These calculated values have been blurred a little, so none is exact

1. low quartz (SiO2), N_O-F_i pair: approximate HSE06 (remark: N_O–F_i can rearrange into a lower defect; F_i can rearrange into a lower defect) energy gain upon N_O(+1) + F_i(0) → N_O–F_i(+1) 2.76 eV
2. 4H-SiC, Be_Si-O_i pair: approximate HSE06 (remark: Be_Si–O_i can rearrange into a lower defect) binding energy with the Fermi level at the valence band's top 2.14 eV
3. Hf0.5Zr0.5O2 in hafnia's polar orthorhombic form, with Hf and Zr in alternate (001) planes, Ga on Hf's site next to Ti on Hf's site: approximate HSE06 (remark: the host may rearrange around Ga_Hf–Ti_Hf(+2); the host may rearrange around Ga_Hf(+1); the host may rearrange around Ti_Hf(+2)) binding energy when E_F lies at the host's own trapped hole's level 0.31 eV
4. monoclinic HfO2, C_O substitution next to Ca in place of one Hf atom: approximate HSE06 binding energy (positive if they attract) (C_O(-2) + Ca_Hf(-2) → C_O–Ca_Hf(-4)) -1.51 eV
5. c-In2O3, complex of a single Mg atom replacing In and one Hf atom in place of a host In atom at nearest-neighbour separation: approximate HSE06 equilibrium binding energy at mid-gap 0.47 eV